Rh4 V1 Zr3 (#123) | ML-r²SCAN | plasma frequency: 3.59 eV
Al1 Cu1 S4 Zn2 (#121), Co-for-Zn substitution (Co_Zn) | ML-HSE06 (remark: further charges may be stable) | transition level above valence band (0/-1): 2.46 eV
Am2 Ca1 Fe1 S5 (#140) | ML-HSE06 | estimated band gap: 0.08 eV
Ca1 Cr1 Ga2 O7 (#123) | ML-HSE06 | electronic permittivity: 4.17
In1 Sn3 Y3 (#44) | ML-r²SCAN | phonon-limited resistivity at 300 K: 47 μΩ cm
Ag4 Mo1 O10 Ru1 Sc2 (#4) | ML-r²SCAN | mean electron effective mass: 4.1 m_e
Ba1 In2 Te4 (#70), In vacancy (V_In), optimal growth conditions for forming the defect | ML-r2SCAN+rVV10 with HSE06 band edges (remark: further charges may be stable) | formation energy with Fermi level in mid gap: 1.68 eV
Ag1 Al2 Cr1 (#6) | ML-r²SCAN | plasma frequency: 3.58 eV
Pd2Si on 3C-SiC(001) | ML-r²SCAN | interface energy: 1.65 J/m²
Ca2 O3 Zn1 (#44), interstitial Ca (Ca_i) | ML-DD-RSH-CAM (remark: further charges may be stable) | transition level above valence band (+1/0): 5.18 eV
Ge1 Ir1 Se1 (#4), N-for-Se substitution (N_Se), optimal growth conditions for forming the defect | ML-r2SCAN with HSE06 band edges (remark: further charges may be stable) | formation energy with Fermi level in mid gap: 3.41 eV
(111)-oriented Au2 Rb1 Se2 Tl1 surface (#38) | ML-r2SCAN+rVV10 | surface energy: 0.37 J/m2